These calculated values have been blurred a little, so none is exact

Formula, Space group, System, Method, Remark, Result
silicon, -, Au-on-Si substitution next to the Na_i defect, approximate HSE06, -, binding energy (positive if they attract) (Au_Si(-1) + Na_i(+1) → Au_Si–Na_i(0)) 0.62 eV
monoclinic HfO2, -, Nb_Hf-Sr_Hf pair, approximate HSE06, the host may rearrange around Sr_Hf(0), neutral binding energy 3.2 eV
monoclinic ZrO2, -, interstitial O paired with interstitial O, approximate HSE06, O_i–O_i(0) is lower with its parts further apart, binding energy associated with O_i(0) + O_i(0) → O_i–O_i(0) -0.82 eV
zinc-blende InP, F-43m, single P atom replacing In and Mg at a site normally held by In on neighbouring sites, approximate HSE06, -, defect-pair binding energy for Mg_In(-1) + P_In(0) → Mg_In–P_In(-1) 0.32 eV
sapphire (Al2O3), -, 1NN complex of Hf on the Al sublattice with one Hf atom in place of a host Al atom, approximate HSE06, -, "energy lowering upon pairing, Hf_Al(-1) + Hf_Al(-1) → Hf_Al–Hf_Al(-2) 1.84 eV"
alpha-GaN, -, As on N's site next to Zn on Ga's site, approximate HSE06, As_N–Zn_Ga can rearrange into a lower defect, binding energy at E_F = the conduction band's bottom 0.31 eV
zinc-blende AlAs, F-43m, Si-on-Al substitution with Te occupying one As site as its nearest neighbour, approximate HSE06, -, binding energy (positive if they attract) (Fermi level at the valence band's top) -0.43 eV
β-Ga2O3, -, F_O-O_i complex, approximate HSE06, the host may rearrange around F_O–O_i(+2), binding energy (positive if they attract) (Fermi level at the host's own trapped hole's level) 0.02 eV
4H-SiC, -, "extra, interstitial oxygen atom beside an extra, interstitial carbon atom", approximate HSE06, -, binding energy in the neutral charge state 2.77 eV
β-Si3N4, P63/m, C-on-N substitution directly beside the P-on-Si substitution, approximate HSE06, -, "binding energy, neutral complex from neutral partners 4.1 eV"
A-type La2O3, -, interstitial O immediately neighbouring F at a site normally held by O, approximate HSE06, F_O–O_i(-1) has rearranged away from the named sites, "energy lowering upon pairing, F_O(+1) + O_i(-2) → F_O–O_i(-1) 1.63 eV"
HfZrO4, Pc, "F on O's site next to Sr on Hf's site, an ordered alloy", approximate HSE06, -, binding energy (attraction positive) for F_O(-1) + Sr_Hf(-2) → F_O–Sr_Hf(-3) 0.36 eV